Surrogate-model predictions

tetragonal BaTiO3(100) grown on KO(110) by estimated r2SCAN+rVV10 => interfacial work of separation 1.36 J/m2
Ni(111) on top of NiSi2(111) by estimated r2SCAN+rVV10 (remark: this method has passed no lab check, and failed one on pairs that react) => interfacial work of separation 3.99 J/m2
Pm-3m HoRh(110) on Cmcm BaPd(010) by estimated r2SCAN+rVV10 => interfacial work of separation 1.32 J/m2
MoSi2(110) grown on LiBr(100) by estimated r2SCAN+rVV10 (remark: this method failed a lab check: work of separation) => interfacial work of separation 0.61 J/m2
ThRh3(111) grown on TaSi2(0001) by estimated r2SCAN+rVV10 => interfacial work of separation 4.34 J/m2
RbTbSe2(11-20) grown on CdBr2(0001) [4H polytype] by estimated r2SCAN+rVV10 => interfacial work of separation 0.29 J/m2
TmMg(100) grown on Al(100) by estimated r2SCAN+rVV10 => interfacial work of separation 2.47 J/m2
La(001) on top of Ta-terminated Ta2B(001) by estimated r2SCAN+rVV10 (remark: this method has passed no lab check, and failed one on pairs that react) => interfacial work of separation 2.46 J/m2